Zr2B2C (R-3m), Zr and B on each other's sites, charge: 0 by ML-r2SCAN → formation energy of a close antisite pair 9.48 eV
cubic CaO(100) on top of Ruddlesden-Popper Ca3Ti2O7(100) by ML-r2SCAN+rVV10 (remark: this method failed a lab check) → W_sep 0.89 J m⁻²
IrRh5Zr6 (Immm) by ML-r2SCAN → formation energy -0.81 eV atom⁻¹
Hg0.0625Cd0.9375S/In0.4375Al0.1875Ga0.375As on GaAs(110) by ML-HSE06 + spin-orbit coupling (remark: this method failed a lab check) → hole barrier from Hg0.0625Cd0.9375S into In0.4375Al0.1875Ga0.375As -1.33 eV
SrMg3TiN4 (I41/a), Li on Mg's site by ML-DD-RSH-CAM (remark: further charges may be stable) → (0/-) CTL above the VBM 0.87 eV
AlGd3O6 (Cmc21) by ML-r2SCAN+U (remark: without LO-TO splitting) → highest phonon wavenumber at q = 0 (without LO–TO splitting) 745 cm^-1
orthorhombic Sr2SnS4(100)/tetragonal Sm2O2Te(103) by ML-r2SCAN+rVV10 with HSE06 band edges (remark: 4f levels left out) → hole barrier from Sr2SnS4 into Sm2O2Te -1.82 eV
VCaP (P63/mmc), single V ↔ Ca site swap, charge: 0 by ML-r2SCAN → formation energy of a close antisite pair 3.43 eV
AgPO3 (R-3), (10-11) surface by ML-r2SCAN+rVV10 → VBM depth below vacuum 6.55 eV
W2BiS4Cl3 (P312) by ML-r2SCAN → estimated energy gap 1.46 eV
Y2SrSi3O10 (P-1), Al_Si defect, Δμ at the growth limit of lowest defect ΔH_f by ML-r2SCAN with HSE06 band edges (remark: further charges may be stable) → E_form (E_F at midgap) -0.07 eV
Ga2AsSb channel with an amorphous Ca0.7Sc0.3O1.15 dielectric by ML-r2SCAN with hybrid band edges (remark: a learned potential made the glass; this method failed a lab check) → conduction band discontinuity (barrier for electrons) 2.17 eV
Si3As4 (Pnma), (100) surface by ML-r2SCAN → surface formation energy 0.40 J m⁻²
InSnSe (R-3m) by ML-r2SCAN → shear modulus of elasticity 12.1 GPa
La2PtGa (P21/m) by ML-r2SCAN → shear modulus of elasticity 15.5 GPa
Ba2MgB3Be3O9Br3 (R3) by ML-HSE06 → high-frequency relative permittivity 2.83